Rough figures, taken from calculations and perturbed at random

According to approximate HSE06, a B_C substitution in 4H-SiC in P63mc has a transition level above valence band (0/-1) of 0.37 eV.